Machine-learning estimates, not calculations

At the ML-predicted r²SCAN+rVV10 level, trigonal TiSe₂(0001) grown on trigonal Sc₂C(101̄0) shows a separation work of 1.93 J/m².

According to ML-predicted r²SCAN+rVV10, tetragonal RbN₃(001) grown on orthorhombic PtGeSe(010) has a separation work of 0.59 J/m².

At the ML-predicted r²SCAN+rVV10 level, orthorhombic PdSi(111) grown on orthorhombic Ti₃B₄(001) shows a separation work of 3.31 J/m².

At the ML-predicted r²SCAN+rVV10 level, P6/mmm AlB2(10-11) on P42/mnm MgF2(101) (remark: this method failed a lab check: work of separation) shows a separation work of 0.58 J/m².

According to ML-predicted r²SCAN+rVV10, Fm-3m Rh(110) on Fdd2 Sr3As4(010) (remark: this method failed a lab check: work of separation) has a separation work of 2.68 J/m².

At the ML-predicted r²SCAN+rVV10 level, orthorhombic NbB(010) grown on C15 YRh₂(110) shows a separation work of 4.56 J/m².

At the ML-predicted r²SCAN+rVV10 level, bcc Nb(110) grown on hexagonal Hf(0001) shows a separation work of 4.18 J/m².

At the ML-predicted r²SCAN+rVV10 level, hexagonal AlB₂(101̄2) grown on TaN(101̄0) (P6̄m2) shows a separation work of 2.53 J/m².

According to ML-predicted r²SCAN+rVV10, a film of Ce(001) on α-cristobalite-type SiO₂(101) (remark: this method failed a lab check: a work of adhesion's change between two substrates) has an ideal work of separation (W_sep) of 0.4 J/m².

According to ML-predicted r²SCAN+rVV10, CsCl-type SmRh(110) grown on α-V₃S(101) has a separation work of 3.02 J/m².

According to ML-predicted r²SCAN+rVV10, cubic Ir(110) grown on rhombohedral KErTe₂(101̄4) (remark: this method failed a lab check: work of separation) has a separation work of 2 J/m².

According to ML-predicted r²SCAN+rVV10, δ-Ni₂Si(100) grown on orthorhombic HfSi(001) has a separation work of 4.2 J/m².

At the ML-predicted r²SCAN+rVV10 level, cubic SrCl₂(111) grown on trigonal Te(101̄0) shows a separation work of 0.2 J/m².

According to ML-predicted r²SCAN+rVV10, Pm-3m Ti3AlC(100) on Pbam PbZrO3(001) (remark: this method failed a lab check: work of separation) has a separation work of 3.41 J/m².

According to ML-predicted r²SCAN+rVV10, cubic PtAl(111) grown on orthorhombic W₂C(101) has a separation work of 4.46 J/m².

According to ML-predicted r²SCAN+rVV10, rhombohedral CdCl₂(0001) grown on rhombohedral Ga₃PO₇(112̄0) has a separation work of 0.35 J/m².

At the ML-predicted r²SCAN+rVV10 level, a film of Y(0001) on NbO(110) (remark: this method has passed no lab check, and failed one on pairs that react) shows an ideal work of separation (W_sep) of 3.29 J/m².

At the ML-predicted r²SCAN+rVV10 level, α-Pt₂Si(101) grown on β-Ba₂TiO₄(010) (remark: this method failed a lab check: work of separation) shows a separation work of 0.83 J/m².

According to ML-predicted r²SCAN+rVV10, tetragonal NbP(101) grown on trigonal IrGe₄(101̄1) has a separation work of 2.54 J/m².

According to ML-predicted r²SCAN+rVV10, I4/mmm Pt2Si(100) on Fm-3m Al(111) has a separation work of 3.04 J/m².

At the ML-predicted r²SCAN+rVV10 level, rutile RuO₂(100) grown on rhombohedral LaAlO₃(112̄0) (remark: this method failed a lab check: work of separation) shows a separation work of 2.57 J/m².

At the ML-predicted r²SCAN+rVV10 level, orthorhombic Pd₂B(110) grown on orthorhombic CsS(011) (remark: this method failed a lab check: work of separation) shows a separation work of 0.75 J/m².

At the ML-predicted r²SCAN+rVV10 level, cubic YB₁₂(100) grown on hexagonal GaN(101̄0) (remark: this method failed a lab check: work of separation) shows a separation work of 2.85 J/m².

At the ML-predicted r²SCAN+rVV10 level, Cmcm ScGe(001) on P42/mnm TaO2(100) shows a separation work of 2.02 J/m².